| Crystal | Symmetry | Functional | Shear modulus [GPa] |
|---|---|---|---|
| K<sub>2</sub>RuNb<sub>3</sub>Au<sub>11</sub> | P1, #1 | ML-r²SCAN | 26.5 |
| Mg2TeRh2O6 | C2/m | ML-r2SCAN+U | 61 |
| Y2Sc4Te9 | P-3c1 | ML-r2SCAN+rVV10 | 22.9 |
| As8LuY7 | P3m1, trigonal | ML-r²SCAN | 54 |
| Ti<sub>2</sub>Pd<sub>2</sub>S | C2/m, #12 | ML-r²SCAN | 39.1 |
| TiSn<sub>2</sub>Se<sub>6</sub> | Ama2, #40 | ML-r2SCAN+rVV10 | 13.4 |
| NpGa<sub>36</sub>Te<sub>18</sub>Se<sub>17</sub> | P3m1, #156 | ML-r2SCAN+rVV10 | 20.2 |
| Cu(ClO<sub>3</sub>)<sub>2</sub> | P2<sub>1</sub>, #4 | ML-r2SCAN+U+rVV10 | 13.2 |
| W<sub>2</sub>PtC<sub>3</sub> | P-6m2, #187 | ML-r²SCAN | 211 |
| Y<sub>3</sub>In<sub>3</sub>As<sub>2</sub>O<sub>14</sub> | C2/m, #12 | ML-r²SCAN | 91 |
| C<sub>2</sub>H<sub>2</sub>N<sub>10</sub>Rb<sub>2</sub> | P2<sub>1</sub>/c, #14 | ML-r²SCAN | 9.0 |
| Co<sub>3</sub>NiAlGe<sub>3</sub> | P2<sub>1</sub>, #4 | ML-r²SCAN | 93 |
| CdFe<sub>2</sub>Co<sub>4</sub>SiS<sub>12</sub> | P-1, #2 | ML-r²SCAN | 54 |
| Ba<sub>2</sub>CaO<sub>3</sub> | P-3m1, #164 | ML-r²SCAN | 41.4 |
| antiperovskite Ni<sub>3</sub>InN | - | ML-PBEsol | 74 |
| CuZrO<sub>3</sub> | Pnma, #62 | ML-r2SCAN+U | 80 |